{"formula": "rhombohedral NdAlO3(0001) grown on rhombohedral AgScO2(0001)", "xc": "ML-r2SCAN+rVV10", "shortest distance across [Å]": 2.12}